Output of a DFT surrogate

When a neutral N vacancy in F4HfN4 (space group I4/m) is calculated with ML-r²SCAN, the ΔM_tot per vacancy is 0.977 μB.

When a neutral missing Ga atom in MgGa6Al (space group P4/mmm, tetragonal) is calculated with ML-r²SCAN, the ΔM_tot per vacancy is 0.002 μB.

When a neutral O vacancy in CaTa3O6 (space group Immm) is calculated with ML-r²SCAN, the ΔM_tot per vacancy is 0.005 μB.

We ran ML-r²SCAN on a neutral missing Ir atom in Pt5Ir3 (space group P4/mmm, tetragonal) and found that its ΔM_tot per vacancy is 0.001 μB.

We ran ML-r²SCAN on a neutral O vacancy in SrGa4O7 (space group C2/c) and found that its ΔM_tot per vacancy is 0.000 μB.

When a neutral missing Na atom in NaMgGaSe3 (space group Cm, monoclinic) is calculated with ML-r2SCAN+rVV10, the ΔM_tot per vacancy is 0.235 μB.

When a neutral missing N atom in LiMg2N2 (space group P-3m1, trigonal) is calculated with ML-r²SCAN, the ΔM_tot per vacancy is -0.058 μB.

We ran ML-r²SCAN on a neutral missing O atom in YNbO2 (space group Pnma, orthorhombic) and found that its ΔM_tot per vacancy is 0.007 μB.

We ran ML-r²SCAN on a neutral missing Sn atom in La2Bi6Sn (space group P-3m1, trigonal) and found that its ΔM_tot per vacancy is 0.002 μB.

When a neutral missing Tm atom in Tm3SbTe2 (space group R-3m, rhombohedral) is calculated with ML-r2SCAN+rVV10 (remark: 4f moments left out), the ΔM_tot per vacancy is -0.001 μB.

When a neutral missing O atom in strontium pyrotantalate (Sr2Ta2O7) (space group P21/c, monoclinic) is calculated with ML-r²SCAN, the ΔM_tot per vacancy is 0.002 μB.

We ran ML-r²SCAN on a neutral missing S atom in CuZnPtS4 (space group Imma, orthorhombic) and found that its ΔM_tot per vacancy is 0.002 μB.

We ran ML-r²SCAN on a neutral Zn vacancy in Fe2Zn5 (space group C2/c) and found that its ΔM_tot per vacancy is 0.587 μB.

When a neutral missing Ni atom in WNiIn (space group C2/c, monoclinic) is calculated with ML-r²SCAN, the ΔM_tot per vacancy is 0.002 μB.

When a neutral missing N atom in ScTiN2 (space group P4/mmm, tetragonal) is calculated with ML-r²SCAN, the ΔM_tot per vacancy is 0.002 μB.

When a neutral Sr vacancy in SrPO3F (space group P21/c) is calculated with ML-r²SCAN, the ΔM_tot per vacancy is 1.782 μB.